Surrogate-model predictions

c-In2O3, Cl on O's site next to a vacancy of O
functional: surrogate HSE06
binding energy (positive if they attract) (between neutral defects): -0.05 eV

monoclinic HfO2, C on Hf's site next to P on O's site
functional: ML-estimated HSE06
binding energy of the neutral pair: 2.78 eV

wurtzite AlN (P63mc), Y at an Al site next to an extra, interstitial Ni atom
functional: ML-predicted HSE06
complex binding energy, Y_Al(0) + Ni_i(+2) → Y_Al–Ni_i(+2): 0.33 eV

4H-SiC, defect pair of a lithium dopant on a carbon site and a vanadium dopant on a silicon site
functional: ML-predicted HSE06
binding energy (positive if they attract) (Li_C(-2) + vanadium_Si(0) → Li_C–vanadium_Si(-2)): 1.86 eV

cuprite Cu2O, Ge atom occupying a Cu site paired with substitutional Zr on the Cu sublattice
functional: ML-predicted HSE06
stabilization energy of the pair in Ge_Cu(0) + Zr_Cu(+1) → Ge_Cu–Zr_Cu(+1): 0.28 eV

zinc-blende SiGe, B_Ge-Cr_i complex, an ordered alloy
functional: ML-HSE06
remark: shallow levels aren't counted
energy of the +1/0 transition above the valence band top: 0.39 eV

silicon, complex of one N atom in an interstitial position and interstitial Fe at nearest-neighbour separation
functional: ML-estimated HSE06
binding energy (positive if they attract) (Fe_i(0) + N_i(0) → Fe_i–N_i(0)): 1.46 eV

zinc-blende GaP, Fe on the Ga sublattice and Zn substituting for Ga on neighbouring sites
functional: surrogate HSE06
remark: shallow levels aren't counted
0/-1 transition level relative to the CBM (downward): 2.05 eV

bulk 2H-MoS2, V_Mo-N_i pair
functional: estimated HSE06
remark: shallow levels aren't counted
ε(0/-1) referenced to the valence band edge: 0.4 eV

wurtzite GaN, Cu_i-F_i pair
functional: estimated HSE06
binding energy (positive if they attract) (Cu_i(+1) + F_i(-1) → Cu_i–F_i(0)): 0.92 eV

B4 ZnO, substitutional S on the O site as a nearest neighbour of N substituting for O
functional: surrogate HSE06
binding energy for E_F pinned at the conduction band's bottom: -0.02 eV

hexagonal La2O3, nearest-neighbor pair of tin in place of one lanthanum atom and nitrogen substituting for oxygen
functional: ML-HSE06
remark: shallow levels aren't counted
ε(0/-2) above the valence band maximum: 3.87 eV

β-Si3N4 (P63/m), C_N-Zn_Si pair
functional: ML-predicted HSE06
binding energy (positive if they attract) (C_N(-1) + Zn_Si(-2) → C_N–Zn_Si(-3)): -1.77 eV

quartz-type GeO2, Sc on the Ge sublattice next to Si at a site normally held by O
functional: estimated HSE06
binding energy (positive if they attract) (Sc_Ge(-1) + Si_O(0) → Sc_Ge–Si_O(-1)): 0.29 eV

anatase TiO2 (I41/amd), Ca on Ti's site next to F on O's site
functional: ML-predicted HSE06
pair binding energy (Ca_Ti(+1) + F_O(+1) → Ca_Ti–F_O(+2)): 0.23 eV

α-Al2O3, C at a site normally held by O in the first coordination shell of the Li_Al substitutional defect
functional: ML-predicted HSE06
fixed-charge binding energy (q = +6): 3.81 eV

C (Fd-3m), As on C's site next to Ga on C's site
functional: estimated HSE06
binding energy (positive if they attract) (Fermi level at the valence band's top): 0.09 eV

In0.5Ga0.5As, with In and Ga in alternate (001) planes (the real alloy is mostly random), complex of chlorine in place of one arsenic atom and a Cl_As substitution
functional: ML-estimated HSE06
binding energy (positive if they attract) (Cl_As(0) + Cl_As(0) → Cl_As–Cl_As(0)): 0.58 eV

BeO (P63mc), Re on interstitial sites in the +3 charge state, wurtzite
functional: surrogate r2SCAN
diffusion barrier: 2.41 eV

β-Ga2O3, H in interstitial configuration, q = -1
functional: ML-estimated HSE06
kinetic barrier to long-range diffusion: 0.99 eV

rock-salt MgO, nearest-neighbour configuration of the Sc_Mg substitutional defect and a single P atom replacing Mg
functional: ML-estimated HSE06
binding energy for E_F pinned at mid-gap: -0.07 eV

Ge (Fd-3m), interstitial Nb diffusion, diamond-cubic, charge +1
functional: ML-HSE06
diffusion barrier: 1.38 eV

zinc-blende ZnSe (F-43m), 1NN complex of the Co_i defect with a vacancy left by a missing Zn atom
functional: ML-predicted HSE06
equilibrium binding energy at the conduction band's bottom: 1.36 eV

α-quartz SiO2, complex of substitutional Zn on the Si sublattice and an O vacancy
functional: ML-HSE06
charge-conserving binding energy for Zn_Si(0) + v_O(+2) → Zn_Si–v_O(+2): 2.53 eV